Estimates, from a fitted model

For each compound: ML-estimated mean atomic volume [Å³/atom]; ML-estimated bulk modulus K [gigapascals]
RbInBr4 is 36.9 10
Ge2O6SnSr is 14.59 75
GdNaO8Te2 is 13.11 100
YbAl7Pb3 is 22.0 60
CuGdO8Te2 is 13.08 100
Ag6Ba6In3KSe14 is 27.8 40
RhAgF4 is 13.47 71
Li1.95Ag0.05ZnCl4 is 20.3 31
AgF3O3STe is 15.21 24
Gd2Mo2S4Se2Te is 22.2 64
CeNbW is 21.6 100
Ag2Cu2O19Si8 is 12.81 75
Br2Ca3In2O5 is 16.72 80
CdO0.98N0.02 is 12.98 150
InO7SbYb2 is 12.33 180
TlBiAs2Se6 (space group P21/c) is 26.6 29